Values estimated by a neural network for real and hypothetical materials (not first-principles results)

[ML-r2SCAN meta-GGA] HfBe/a-SiO₂ stack (remark: a learned potential made the glass): work of separation with slabs frozen at the interface geometry = 3.10 J m⁻²
[ML-r2SCAN meta-GGA] Mn₃Ir/a-ZrO₂ stack, interfacial oxygen 7 nm⁻² (remark: a learned potential made the glass): work of separation with slabs frozen at the interface geometry = 2.81 J m⁻²
[ML-r2SCAN meta-GGA] largely disordered BeZr/a-SiO₂ stack (remark: a learned potential made the glass): work of separation with slabs frozen at the interface geometry = 3.33 J m⁻²
[ML-r2SCAN meta-GGA] crystalline W₃TiN₄/a-ZrO₂ stack, interfacial oxygen 4.5 nm⁻² (remark: a learned potential made the glass): work of separation with slabs frozen at the interface geometry = 4.60 J m⁻²